Predictions of a model fitted to DFT for possibly hypothetical materials (not simulated directly).

ML-r²SCAN+rVV10 run on Ba2RhZnN [P4/mmm], Vac_N^0 center, N-rich regime finished: formation energy = 2.68 eV
ML-r2SCAN run on LaCo2Al2 [P4/nmm], Vac_Al^0 center, Al-rich regime finished: formation energy = 2.09 eV